Estimates, from a fitted model

# ML-estimated energy gap [eV]; ML-estimated thermal expansion coefficient [10⁻⁶ K⁻¹]
CuC<sub>0.99</sub>S<sub>0.98</sub>N<sub>0.99</sub>I<sub>0.02</sub> is 3.84 13.8
Rb<sub>7</sub>NbSb<sub>2</sub>As<sub>2</sub> is 1.05 30.9
K<sub>0.616</sub>Cu<sub>0.264</sub>Ag<sub>0.1</sub>ZnO<sub>2</sub> is 1.79 14.0
Zn<sub>0.5</sub>Cu<sub>0.5</sub>F<sub>2</sub> is 4.46 11.7
VBi(CO<sub>4</sub>)<sub>2</sub> is 2.57 11.9
In0.05Cs0.95Tl0.84Cl3 is 2.49 31.1
Bi<sub>0.3</sub>Sb<sub>0.7</sub>SBr is 1.96 22.4
NiCo<sub>0.75</sub>Ru<sub>1.25</sub>O<sub>4</sub> is 0.98 9.3
SiSnO3 is 3.39 13.2
Nd<sub>3</sub>W(IO<sub>2</sub>)<sub>3</sub> is 2.69 13.9
CaHf<sub>0.9</sub>Ge<sub>0.1</sub>O<sub>3</sub> is 5.94 8.7
NdCd<sub>3</sub>Sb<sub>3</sub> is 0.19 12.6
AlMg2KCl2O3 is 7.16 16.1
Cs<sub>3</sub>Ta<sub>2</sub>AsSe<sub>11</sub> is 1.48 27.9
AgBaO<sub>3</sub>Tb [Cmcm] is 3.26 10.6
Na<sub>5</sub>In<sub>0.9</sub>Ga<sub>0.1</sub>Te<sub>4</sub> [Pbcn] is 2.08 27.4
Cu<sub>2</sub>HgSn<sub>0.39</sub>Ge<sub>0.61</sub>S<sub>4</sub> is 1.20 8.6
K<sub>2</sub>CdNb<sub>2</sub>O<sub>7</sub> [C2/c] is 3.72 12.7
Sr<sub>3</sub>Se<sub>3</sub>FO<sub>8</sub> is 4.50 20.3
Tl<sub>2</sub>Be<sub>3</sub>S<sub>4</sub> [C2/c] is 2.65 15.3
Nd2TiCoO6 is 1.70 10.0
Hg<sub>0.3</sub>Ba<sub>2</sub>Ca<sub>2</sub>Cu<sub>3.7</sub>O<sub>8.13</sub> is 1.31 13.6
AsGePd is 0.73 12.0
Ga<sub>3</sub>Rb<sub>2</sub> is 0.65 28.8